Surrogate-model predictions

TiAl(001) grown on Ta$_2$C(01$\bar{1}$1) was studied in ML-r2SCAN+rVV10, where its work of separation equals 4.29 J/m^2.
Within ML-r2SCAN+rVV10, AlB2-type YSi$_2$(11$\bar{2}$0) grown on CuInSe$_2$(101) (remark: this method failed a lab check: work of separation) is found to have a work of separation of 0.84 J/m^2.
R-3m Ba2NF(01-12) on Cccm SrGa2Te4(010) was studied in ML-r2SCAN+rVV10, where its work of separation equals 1.02 J/m^2.
Within ML-r2SCAN+rVV10, Pm-3m PdCu3(100) on I222 Ag2BaSnSe4(001) (remark: this method failed a lab check: work of separation) is found to have a work of separation of 1.62 J/m^2.
Within ML-r2SCAN+rVV10, Ni(001) on GaPO4(01−12) (berlinite structure) (remark: this method failed a lab check: a work of adhesion's change between two substrates) is found to have a work of separation of 1.7 J/m^2.
Within ML-r2SCAN+rVV10, Ni$_5$Ge$_3$(100) grown on InAs(110) (remark: this method failed a lab check: work of separation) is found to have a work of separation of 1.89 J/m^2.
Within ML-r2SCAN+rVV10, CsCl(110) grown on Na$_2$HgO$_2$(110) is found to have a work of separation of 0.31 J/m^2.
Im-3m Li(110) on Fm-3m DyH2(110) was studied in ML-r2SCAN+rVV10, where its work of separation equals 1.07 J/m^2.